Formula  Space group  Case  Functional  Remark  Result
LiLuMo3O8  P63mc  -  ML-r²SCAN+rVV10  -  mean linear thermal expansion at 300 K 5.6 ppm/K
Nb3Ba/a-Al2O3 interface  -  -  ML-r²SCAN  a learned potential made the glass  unrelaxed work of separation 1.94 J/m²
In0.75Al0.25As/In0.5Al0.5As heterojunction on a (110) InP substrate  -  -  ML-HSE06 with spin–orbit coupling  this method failed a lab check  electron barrier from the first layer into the second 0.28 eV
Ge (111) with a Ti2In5 overlayer  -  -  ML-r²SCAN with HSE06 band edges  this method failed a lab check  electron barrier 0.60 eV
Ba2YCu3O6  P4/mmm  -  ML-HSE06  -  estimated band gap 2.34 eV
Nd6OsTe2  P-62m  -  ML-r²SCAN  -  bulk modulus 56 GPa
Mg3MnPt4  P4/mmm  -  ML-r²SCAN  -  bulk modulus 145 GPa
Ba2YNb3O11  P2_1/c  -  ML-r²SCAN+U  -  shear modulus 56 GPa
colemanite (CaB3O4(OH)3·H2O)  -  -  ML-HSE06  -  estimated band gap 7.62 eV
Sr3CaAl8  R3m  -  ML-r²SCAN  -  bulk modulus 53 GPa
Li3Ag9Te2  C2/m  -  ML-PBEsol with spin–orbit coupling  -  phonon-limited resistivity at 300 K 22.5 μΩ cm
Sr2ZrCd2As2S3  Cmc21  -  ML-r²SCAN+rVV10  -  bulk modulus 55 GPa
yttrium mononitride  P6_3mc  Y_N center  ML-HSE06  further charges may be stable  transition level above valence band (+1/0) 2.15 eV
SmB4Fe5O15  P1  -  ML-r²SCAN+U, with HSE06's ε∞  -  static dielectric constant 15.8
Y2Mg4C3Se  P-1  -  ML-HSE06  -  estimated band gap 0.34 eV
InAs/In0.5625Al0.125Ga0.3125As0.5P0.5 heterojunction on a (001) InP substrate  -  -  ML-HSE06 with spin–orbit coupling  this method failed a lab check  hole barrier from the first layer into the second 0.35 eV
In5Po2P3Se7  P-1  -  ML-r²SCAN+rVV10  -  shear modulus 16.1 GPa
Cs2Sn(NO3)2Cl2  I4_1/amd  -  ML-r²SCAN  without LO-TO splitting  highest zone-center phonon frequency 1538 cm-1
bilayer of FePS3  -  -  ML-r²SCAN+rVV10  this method failed a lab check  work of separation 0.269 J/m²
KClO4  I41/a  (110) surface  ML-r²SCAN  -  surface energy 0.17 J/m2
largely disordered TlZn on amorphous Al2O3  -  -  ML-r²SCAN  a learned potential made the glass; this method failed a lab check  effective work function 3.79 eV
PtGa2  Fm-3m  (211) slab  ML-r²SCAN  -  surface energy 1.15 J/m2
BaSrYTaO6  P4_2/n  -  ML-r²SCAN  -  bulk modulus 150 GPa
RuAl (110)/MgWO4 (010) (wolframite structure) stack  -  -  ML-r²SCAN+rVV10  this method failed a lab check  work of separation 0.85 J/m²
HgCdO2  R-3m  C_O center  ML-r²SCAN with HSE06 band edges  further charges may be stable  transition level above valence band (+1/0) 1.34 eV
Sc3Zn2Ge3  Cmcm  (041) slab  ML-r²SCAN  -  surface energy 1.10 J/m2
Ga2AsSb (001) with an InP3 overlayer  -  -  ML-r²SCAN  -  interface energy 0.66 J/m²
monolayer MoSSe (Se side down) on Ta2Se  -  -  ML-r²SCAN+rVV10 with HSE06 band edges  this method failed a lab check  electron barrier 0.41 eV
Mn2As3  C2/m  (101) slab  ML-r²SCAN  -  work function 4.82 eV
Cu (001)/Ga2O3 (11−20) (corundum structure) stack  -  -  ML-r²SCAN+rVV10 with HSE06 band edges  -  electron barrier 0.77 eV
Ba3TcHf2O9  P-1  at 300 K  ML-r²SCAN+U  -  isotopically pure lattice thermal conductivity 5.5 W/(m K)
amorphous S-Ga (25 at.% Ga, balance S)  -  -  ML-r²SCAN+rVV10  a learned potential made the glass  density 2.72 g/cm³